* crystalline V3Al on amorphous Al2O3: ML-r2SCAN meta-GGA (remark: a learned potential made the glass) unrelaxed work of separation 2.9 J/m^2
* RhPt on amorphous Al2O3: ML-r2SCAN meta-GGA (remark: a learned potential made the glass) unrelaxed work of separation 1.3 J/m^2
* interface between NiRh and a-ZrO₂: ML-r2SCAN meta-GGA (remark: a learned potential made the glass) unrelaxed work of separation 1.9 J/m^2
* interface between Tc and a-HfO₂: ML-r2SCAN meta-GGA (remark: a learned potential made the glass) unrelaxed work of separation 2.6 J/m^2
* Ca3Ti on amorphous Al2O3: ML-r2SCAN meta-GGA (remark: a learned potential made the glass) unrelaxed work of separation 3.0 J/m^2
* interface between Pt₃Ir and a-HfO₂: ML-r2SCAN meta-GGA (remark: a learned potential made the glass) unrelaxed work of separation 1.6 J/m^2
* interface between crystalline Ta₃Ni and a-Al₂O₃, interfacial oxygen 2 nm⁻²: ML-r2SCAN meta-GGA (remark: a learned potential made the glass) unrelaxed work of separation 2.9 J/m^2
* interface between crystalline Hf₃VC₄ and a-HfO₂, interfacial oxygen 2 nm⁻²: ML-r2SCAN meta-GGA (remark: a learned potential made the glass) unrelaxed work of separation 3.4 J/m^2
* interface between crystalline TaWN₂ and a-HfO₂: ML-r2SCAN meta-GGA (remark: a learned potential made the glass) unrelaxed work of separation 1.4 J/m^2
* interface between PtSi and a-Al₂O₃: ML-r2SCAN meta-GGA (remark: a learned potential made the glass) unrelaxed work of separation 1.5 J/m^2
* interface between crystalline CdTaC₂ and a-HfO₂, interfacial oxygen 4.5 nm⁻²: ML-r2SCAN meta-GGA (remark: a learned potential made the glass) unrelaxed work of separation 2.9 J/m^2
* PtTl on amorphous HfSiO4: ML-r2SCAN meta-GGA (remark: a learned potential made the glass) unrelaxed work of separation 0.3 J/m^2
* interface between LuAg and a-Al₂O₃: ML-r2SCAN meta-GGA (remark: a learned potential made the glass) unrelaxed work of separation 3.0 J/m^2
* TiCa on amorphous Al2O3: ML-r2SCAN meta-GGA (remark: a learned potential made the glass) unrelaxed work of separation 2.9 J/m^2
* interface between crystalline V₃MoC₄ and a-Al₂O₃: ML-r2SCAN meta-GGA (remark: a learned potential made the glass) unrelaxed work of separation 0.8 J/m^2
* crystalline TaWC2 on amorphous HfO2: ML-r2SCAN meta-GGA (remark: a learned potential made the glass) unrelaxed work of separation 1.8 J/m^2
* interface between IrNb and a-SiO₂: ML-r2SCAN meta-GGA (remark: a learned potential made the glass) unrelaxed work of separation 1.8 J/m^2
* crystalline Pd on amorphous HfSiO4: ML-r2SCAN meta-GGA (remark: a learned potential made the glass) unrelaxed work of separation 0.6 J/m^2
* interface between crystalline Rh₃Pt and a-HfO₂: ML-r2SCAN meta-GGA (remark: a learned potential made the glass) unrelaxed work of separation 1.3 J/m^2
* interface between Ta₃Ti and a-HfSiO₄: ML-r2SCAN meta-GGA (remark: a learned potential made the glass) unrelaxed work of separation 2.6 J/m^2
* interface between crystalline Zr₃MoC₄ and a-HfO₂: ML-r2SCAN meta-GGA (remark: a learned potential made the glass) unrelaxed work of separation 1.8 J/m^2
* interface between Y₃Ga and a-ZrO₂: ML-r2SCAN meta-GGA (remark: a learned potential made the glass) unrelaxed work of separation 4.4 J/m^2
* interface between AlMo and a-ZrO₂, interfacial oxygen 2 nm⁻²: ML-r2SCAN meta-GGA (remark: a learned potential made the glass) unrelaxed work of separation 2.9 J/m^2
* interface between SbSr and a-HfO₂: ML-r2SCAN meta-GGA (remark: a learned potential made the glass) unrelaxed work of separation 1.9 J/m^2
* interface between Ti₃Sb and a-HfO₂: ML-r2SCAN meta-GGA (remark: a learned potential made the glass) unrelaxed work of separation 2.3 J/m^2
* interface between Cd₃Al and a-HfO₂: ML-r2SCAN meta-GGA (remark: a learned potential made the glass) unrelaxed work of separation 1.1 J/m^2
* interface between PtCr and a-Al₂O₃: ML-r2SCAN meta-GGA (remark: a learned potential made the glass) unrelaxed work of separation 1.9 J/m^2
* AuY on amorphous HfO2 with 7 O/nm² between them: ML-r2SCAN meta-GGA (remark: a learned potential made the glass) unrelaxed work of separation 3.8 J/m^2
* interface between crystalline CN and a-HfO₂: ML-r2SCAN meta-GGA (remark: a learned potential made the glass) unrelaxed work of separation 1.9 J/m^2
* interface between crystalline NbTaN₂ and a-HfO₂, interfacial oxygen 2 nm⁻²: ML-r2SCAN meta-GGA (remark: a learned potential made the glass) unrelaxed work of separation 4.1 J/m^2
* largely disordered HfPb on amorphous Al2O3: ML-r2SCAN meta-GGA (remark: a learned potential made the glass) unrelaxed work of separation 1.5 J/m^2
* interface between CuZr and a-Al₂O₃: ML-r2SCAN meta-GGA (remark: a learned potential made the glass) unrelaxed work of separation 2.9 J/m^2